Estimates from a network trained on simulations for real and hypothetical materials

Crystal & Symmetry & System & Method & Result \\
\hline
(211) Be₃La₃Ba₃B₅₀ surface & #225 & - & ML-DFT-r2SCAN & work function 4.0 eV \\
ScPdAs & Pnma & (210) surface & ML-DFT-r2SCAN & adsorption energy of N by r2SCAN 0.2 eV \\